{"formula": "PbZr0.25Ti0.75O3/SrHf0.75Sn0.25O3 on CaHfO3(001)", "xc": "an ML model of a dielectric-dependent hybrid + SOC", "remark": "this method failed a lab check", "hole barrier from the first layer into the second [eV]": 1.58}
{"formula": "junction between CaSnₓTi₁₋ₓS₃ (x = 0.25) and KNbₓSb₁₋ₓO₃ (x = 0.75), (001) orientation, at the in-plane lattice constant of SrSnO₃", "xc": "an ML model of a dielectric-dependent hybrid + SOC", "remark": "this method failed a lab check", "hole barrier from the first layer into the second [eV]": 0.14}
{"formula": "junction between KₓNa₁₋ₓNbO₃ (x = 0.5) and NaNbO₃, (001) orientation, at the in-plane lattice constant of Sr₀.₅Ca₀.₅SnO₃", "xc": "an ML model of a dielectric-dependent hybrid + SOC", "remark": "this method failed a lab check", "hole barrier from the first layer into the second [eV]": 0.05}
{"formula": "junction between PbHfO₃ and KTaₓNb₁₋ₓO₃ (x = 0.5), (001) orientation, at the in-plane lattice constant of Sr₀.₅Pb₀.₅SnO₃", "xc": "an ML model of a dielectric-dependent hybrid + SOC", "remark": "this method failed a lab check", "hole barrier from the first layer into the second [eV]": 0.69}
{"formula": "junction between β-AlInₓGa₁₋ₓO₃ (x = 0.25) and β-AlInₓGa₁₋ₓO₃ (x = 0.5), (010) orientation, at the in-plane lattice constant of β-Al₀.₇₅In₀.₅Ga₀.₇₅O₃", "xc": "an ML model of a dielectric-dependent hybrid + SOC", "remark": "this method failed a lab check", "hole barrier from the first layer into the second [eV]": 0.01}
{"formula": "junction between BaSnₓTi₁₋ₓO₃ (x = 0.75) and BaₓCa₁₋ₓHfO₃ (x = 0.5), (001) orientation, at the in-plane lattice constant of BaTiO₃", "xc": "an ML model of a dielectric-dependent hybrid + SOC", "remark": "this method failed a lab check", "hole barrier from the first layer into the second [eV]": 0.04}
{"formula": "junction between β-(InₓGa₁₋ₓ)₂O₃ (x = 0.125) and β-AlInₓGa₁₋ₓO₃ (x = 0.25), (001) orientation, at the in-plane lattice constant of β-Al₁.₂₅In₀.₅Ga₀.₂₅O₃", "xc": "an ML model of a dielectric-dependent hybrid + SOC", "remark": "this method failed a lab check", "hole barrier from the first layer into the second [eV]": 0.13}
{"formula": "β-Ga2O3/β-Al0.75In0.5Ga0.75O3 on β-Al0.75In0.25GaO3(001)", "xc": "an ML model of a dielectric-dependent hybrid + SOC", "remark": "this method failed a lab check", "hole barrier from the first layer into the second [eV]": -0.13}
{"formula": "junction between YAlₓSc₁₋ₓO₃ (x = 0.5) and LaAlₓIn₁₋ₓO₃ (x = 0.75), (001) orientation, at the in-plane lattice constant of Na₀.₅Ag₀.₅SbO₃", "xc": "an ML model of a dielectric-dependent hybrid + SOC", "remark": "this method failed a lab check", "hole barrier from the first layer into the second [eV]": -0.05}
{"formula": "junction between NaSbO₃ and SrₓPb₁₋ₓSnO₃ (x = 0.5), (001) orientation, at the in-plane lattice constant of KTaO₃", "xc": "an ML model of a dielectric-dependent hybrid + SOC", "remark": "this method failed a lab check", "hole barrier from the first layer into the second [eV]": -1.17}
{"formula": "junction between β-Al₁.₂₅In₀.₂₅Ga₀.₅O₃ and β-(AlₓGa₁₋ₓ)₂O₃ (x = 0.75), (2̄01) orientation, at the in-plane lattice constant of β-Ga₂O₃", "xc": "an ML model of a dielectric-dependent hybrid + SOC", "remark": "this method failed a lab check", "hole barrier from the first layer into the second [eV]": 0.26}
{"formula": "junction between BaₓPb₁₋ₓZrO₃ (x = 0.5) and BaₓSr₁₋ₓZrO₃ (x = 0.5), (001) orientation, at the in-plane lattice constant of Ba₀.₅Sr₀.₅Hf₀.₇₅Sn₀.₂₅O₃", "xc": "an ML model of a dielectric-dependent hybrid + SOC", "remark": "this method failed a lab check", "hole barrier from the first layer into the second [eV]": 0.92}
{"formula": "junction between β-Lu₁.₅In₀.₂₅Ga₀.₂₅O₃ and β-(AlₓGa₁₋ₓ)₂O₃ (x = 0.125), (001) orientation, at the in-plane lattice constant of β-Al₁.₂₅In₀.₅Ga₀.₂₅O₃", "xc": "an ML model of a dielectric-dependent hybrid + SOC", "remark": "this method failed a lab check", "hole barrier from the first layer into the second [eV]": 0.59}
{"formula": "junction between PbTiₓGe₁₋ₓO₃ (x = 0.25) and NaSbO₃, (001) orientation, at the in-plane lattice constant of LaScO₃", "xc": "an ML model of a dielectric-dependent hybrid + SOC", "remark": "this method failed a lab check", "hole barrier from the first layer into the second [eV]": 1.33}
{"formula": "junction between β-(AlₓGa₁₋ₓ)₂O₃ (x = 0.75) and β-Al₀.₅In₀.₂₅Ga₁.₂₅O₃, (001) orientation, at the in-plane lattice constant of β-Ga₂O₃", "xc": "an ML model of a dielectric-dependent hybrid + SOC", "remark": "this method failed a lab check", "hole barrier from the first layer into the second [eV]": -0.33}
{"formula": "Ca0.5Pb0.5SnO3/KNb0.25Sb0.75O3 on K0.5Ag0.5NbO3(001)", "xc": "an ML model of a dielectric-dependent hybrid + SOC", "remark": "this method failed a lab check", "hole barrier from the first layer into the second [eV]": 1.18}
{"formula": "junction between BiGaO₃ and KTaO₃, (001) orientation, at the in-plane lattice constant of GdScO₃", "xc": "an ML model of a dielectric-dependent hybrid + SOC", "remark": "this method failed a lab check", "hole barrier from the first layer into the second [eV]": 0.91}
{"formula": "Ba0.5Sr0.5HfO3/SrZrO3 on LaGa0.25Sc0.75O3(001)", "xc": "an ML model of a dielectric-dependent hybrid + SOC", "remark": "this method failed a lab check", "hole barrier from the first layer into the second [eV]": 0.05}
{"formula": "PbZrO3/SrGeO3 on Ba0.5Pb0.5GeO3(001)", "xc": "an ML model of a dielectric-dependent hybrid + SOC", "remark": "this method failed a lab check", "hole barrier from the first layer into the second [eV]": 0.94}
{"formula": "junction between KTaₓSb₁₋ₓO₃ (x = 0.5) and LaInO₃, (001) orientation, at the in-plane lattice constant of KTaO₃", "xc": "an ML model of a dielectric-dependent hybrid + SOC", "remark": "this method failed a lab check", "hole barrier from the first layer into the second [eV]": -0.64}
{"formula": "junction between BaTiO₃ and BaₓPb₁₋ₓSnO₃ (x = 0.5), (001) orientation, at the in-plane lattice constant of BaSn₀.₅Ge₀.₅O₃", "xc": "an ML model of a dielectric-dependent hybrid + SOC", "remark": "this method failed a lab check", "hole barrier from the first layer into the second [eV]": 0.28}
{"formula": "junction between β-AlₓIn₁₋ₓGaO₃ (x = 0.75) and β-Al₀.₅In₀.₂₅Ga₁.₂₅O₃, (001) orientation, at the in-plane lattice constant of β-Ga₂O₃", "xc": "an ML model of a dielectric-dependent hybrid + SOC", "remark": "this method failed a lab check", "hole barrier from the first layer into the second [eV]": -0.09}
{"formula": "K0.5Ag0.5NbO3/KNbO3 on CaZrO3(001)", "xc": "an ML model of a dielectric-dependent hybrid + SOC", "remark": "this method failed a lab check", "hole barrier from the first layer into the second [eV]": 0.25}
{"formula": "LaScO3/LaIn0.5Lu0.5O3 on Sr0.5Ca0.5Zr0.75Ti0.25O3(001)", "xc": "an ML model of a dielectric-dependent hybrid + SOC", "remark": "this method failed a lab check", "hole barrier from the first layer into the second [eV]": -0.34}
{"formula": "junction between SrHfO₃ and KₓAg₁₋ₓTaO₃ (x = 0.5), (001) orientation, at the in-plane lattice constant of KTaO₃", "xc": "an ML model of a dielectric-dependent hybrid + SOC", "remark": "this method failed a lab check", "hole barrier from the first layer into the second [eV]": -0.54}
{"formula": "junction between YAlₓSc₁₋ₓO₃ (x = 0.5) and KSbO₃, (001) orientation, at the in-plane lattice constant of KTaO₃", "xc": "an ML model of a dielectric-dependent hybrid + SOC", "remark": "this method failed a lab check", "hole barrier from the first layer into the second [eV]": 0.21}
{"formula": "junction between PbZrₓTi₁₋ₓO₃ (x = 0.75) and Sr₀.₅Pb₀.₅Hf₀.₇₅Ti₀.₂₅O₃, (001) orientation, at the in-plane lattice constant of BaZrO₃", "xc": "an ML model of a dielectric-dependent hybrid + SOC", "remark": "this method failed a lab check", "hole barrier from the first layer into the second [eV]": 0.10}
{"formula": "NaSbO3/K0.5Na0.5NbO3 on SrTiO3(001)", "xc": "an ML model of a dielectric-dependent hybrid + SOC", "remark": "this method failed a lab check", "hole barrier from the first layer into the second [eV]": -0.77}
{"formula": "junction between β-(AlₓGa₁₋ₓ)₂O₃ (x = 0.125) and β-AlScO₃, (2̄01) orientation, at the in-plane lattice constant of β-Al₀.₅Ga₁.₅O₃", "xc": "an ML model of a dielectric-dependent hybrid + SOC", "remark": "this method failed a lab check", "hole barrier from the first layer into the second [eV]": 0.16}
{"formula": "junction between NaTaₓSb₁₋ₓO₃ (x = 0.5) and CaTiO₃, (001) orientation, at the in-plane lattice constant of CaTiO₃", "xc": "an ML model of a dielectric-dependent hybrid + SOC", "remark": "this method failed a lab check", "hole barrier from the first layer into the second [eV]": -0.86}
{"formula": "junction between β-Al₀.₇₅In₀.₅Ga₀.₇₅O₃ and β-(AlₓGa₁₋ₓ)₂O₃ (x = 0.625), (001) orientation, at the in-plane lattice constant of β-AlGaO₃", "xc": "an ML model of a dielectric-dependent hybrid + SOC", "remark": "this method failed a lab check", "hole barrier from the first layer into the second [eV]": 0.45}
{"formula": "junction between SrₓPb₁₋ₓZrO₃ (x = 0.5) and PbSnO₃, (001) orientation, at the in-plane lattice constant of BiScO₃", "xc": "an ML model of a dielectric-dependent hybrid + SOC", "remark": "this method failed a lab check", "hole barrier from the first layer into the second [eV]": 0.37}